Approximate values from a learned model for possibly hypothetical materials (not simulated directly)

With ML-r2SCAN+rVV10 with HSE06 band edges, we obtain for interstitial F in GeAsS (space group Pnna) (in the growth that favours it most) (remark: further charges may be stable) a formation energy with Fermi level in mid gap of 1.25 eV.

With ML-r²SCAN, we obtain for the (001) surface plane of orthorhombic NbFeAg (space group Pnma) a work function of 4.10 eV.

Calculations on the junction between GaAs0.5Sb0.5 and In0.1875Al0.8125As, pseudomorphic on GaAs(001) with ML-HSE06+SOC (remark: this method failed a lab check) yield an electron barrier from the first layer into the second of -0.06 eV.

With ML-HSE06, we obtain for GaCo3As4 (space group P-43m) a predicted band gap of 0.00 eV.

Calculations on a-SrTeOx (Sr:Te = 73:27) with ML-r²SCAN (remark: a learned potential made the glass) yield a static dielectric constant of 13.2.

With ML-HSE06, we obtain for the (100) surface plane of cubic ruthenium diselenide (space group Pa-3) (from the bulk band edges) an ionization energy of 5.84 eV.

With ML-r²SCAN, we obtain for amorphous Sb83Ta17 oxide (remark: a learned potential made the glass) a formation energy of -1.93 eV/atom.

With ML-r²SCAN, we obtain for a-AlSrSiOx (Al:Sr:Si = 70:25:5) (remark: a learned potential made the glass) a static dielectric constant of 9.1.